Surrogate-model predictions

## film of triclinic HfZrO<sub>4</sub>(110) [baddeleyite (110)] on orthorhombic PbO(100)
estimated r²SCAN+rVV10 results
interfacial work of separation: 0.6 J m⁻²

## film of cubic Nb<sub>3</sub>Pt(110) on monoclinic BaBiO<sub>3</sub>(10-1)
estimated r²SCAN+rVV10 results
remark: this method failed a lab check: work of separation
interfacial work of separation: 4.2 J m⁻²

## film of orthorhombic CuSe<sub>2</sub>(101) on tetragonal CdSiAs<sub>2</sub>(101)
estimated r²SCAN+rVV10 results
remark: this method failed a lab check: work of separation
interfacial work of separation: 0.5 J m⁻²

## film of tetragonal Pt<sub>2</sub>Si(100) on trigonal BeF<sub>2</sub>(10-10)
estimated r²SCAN+rVV10 results
remark: this method failed a lab check: work of separation
interfacial work of separation: 0.4 J m⁻²

## film of orthorhombic IrGe(001) on hexagonal Ru(10-11)
estimated r²SCAN+rVV10 results
interfacial work of separation: 3.9 J m⁻²

## Fm-3m ZrB12(100) on I4/mmm BaO2(001)
estimated r²SCAN+rVV10 results
remark: this method failed a lab check: work of separation
interfacial work of separation: 4.3 J m⁻²

## film of rhombohedral B<sub>6</sub>O(10-11) on orthorhombic AlGaN<sub>2</sub>(010) [wurtzite (10-10)]
estimated r²SCAN+rVV10 results
interfacial work of separation: 2.5 J m⁻²

## film of rhombohedral RbTmO<sub>2</sub>(0001) on trigonal Pd<sub>3</sub>P<sub>2</sub>S<sub>8</sub>(0001)
estimated r²SCAN+rVV10 results
interfacial work of separation: 0.5 J m⁻²

## Fd-3m Si(100) on R-3m KLuS2(10-11)
estimated r²SCAN+rVV10 results
interfacial work of separation: 1 J m⁻²

## Fm-3m NdS(100) on I41/amd LuPO4(110)
estimated r²SCAN+rVV10 results
remark: this method failed a lab check: work of separation
interfacial work of separation: 0.8 J m⁻²

## film of cubic BaSnO<sub>3</sub>(100) on orthorhombic LaAsTe(001)
estimated r²SCAN+rVV10 results
interfacial work of separation: 1.8 J m⁻²

## film of tetragonal CrO<sub>2</sub>(100) on rhombohedral NaInSe<sub>2</sub>(10-14)
estimated r²SCAN+rVV10 results
remark: this method failed a lab check: work of separation
interfacial work of separation: 0.5 J m⁻²